Machine-learning estimates, not calculations

IrSi(101)/Cd(10-10) by estimated r²SCAN+rVV10 => ideal work of separation 1.8 J m-2
AlB2-type YSi2(10-10)/ZnSiAs2(100) by estimated r²SCAN+rVV10 (remark: this method failed a lab check: work of separation) => ideal work of separation 1.5 J m-2
Ru(0001) deposited on PbF2(111) (fluorite structure) by estimated r²SCAN+rVV10 (remark: this method failed a lab check: a work of adhesion's change between two substrates) => ideal work of separation 1 J m-2
P63/m Si3N4(10-10) on R-3m NaHoS2(10-14) by estimated r²SCAN+rVV10 => ideal work of separation 1.4 J m-2
P4/nmm PrOBr(001) on Pm-3m SrTiO3(100) by estimated r²SCAN+rVV10 => ideal work of separation 0.4 J m-2
Ru(10-11)/V5Si3(100) by estimated r²SCAN+rVV10 => ideal work of separation 5.4 J m-2
SrAg5(0001)/BaF2(111) by estimated r²SCAN+rVV10 (remark: this method failed a lab check: work of separation) => ideal work of separation 0.6 J m-2
NiSi(011)/DyH2(111) by estimated r²SCAN+rVV10 => ideal work of separation 2.3 J m-2